Compound  Symmetry  Theory  RMS Fermi velocity [×10⁵ m/s]
Y₅ZrFe₁₀Co₂  C2/m, #12  ML-r2SCAN meta-GGA  2.59
Ca4Pt2AgPd  R-3m  ML-r2SCAN meta-GGA  7.38
Ru₃Ni₄Nb₂  C2/m, #12  ML-r2SCAN meta-GGA  2.70
LuCuSn₄  Cmmm, #65  ML-r2SCAN meta-GGA  8.3
ZrWPd6  P4/mmm  ML-r2SCAN meta-GGA  3.19
LaRu2Mg2B  P4/mmm  ML-r2SCAN meta-GGA  3.95
Ga₂CuRe₂Bi₉Ru₂  Cccm, #66  ML-r2SCAN meta-GGA  3.07
Mn₂Pt₂O₇  Fd-3m, #227  ML-r2SCAN meta-GGA  1.91
Al₄Co₄Zn  C2/m, #12  ML-r2SCAN meta-GGA  3.66
Ga₉Ag₅Au₁₀  P-3, #147  ML-r2SCAN meta-GGA  7.89
Y₃Mo₃Cr  Imm2, #44  ML-r2SCAN meta-GGA  2.60
HfTaCo2  P4/mmm  ML-r2SCAN meta-GGA  4.06